Estimates, from a fitted model

Columns: ML-estimated ΔH_f [eV/atom]; ML-estimated melting point T_m [kelvin]; ML-estimated highest phonon frequency ω_max [cm-1]; ML-estimated volume per atom V₀ [Å³]; ML-estimated elastic modulus [GPa]
Au<sub>3</sub>S<sub>2</sub>: -0.02 831 404 21.6 23.0
Cs<sub>2</sub>O<sub>2</sub>Zn: -1.55 1000 572 23.0 35.5
Cu<sub>8</sub>GeTe<sub>6</sub>: -0.14 1112 227 21.8 59
HoB2O4(OH): -2.83 1276 2495 9.26 154
TaHgF<sub>7</sub>: -2.73 594 711 14.29 31.4
GdCo3 (R-3m): -0.20 1461 281 14.98 116
Ga<sub>3</sub>Yb: -0.47 1070 216 19.13 102
PdN<sub>3</sub>: 0.64 673 1920 12.75 53